Predictions of a model fitted to DFT for known or invented materials (not simulated directly)

Crystal  Symmetry  Theory  Hole mass [m_e]
K2Sb8O21  C2/m, no. 12  ML-DFT-r2SCAN  8.2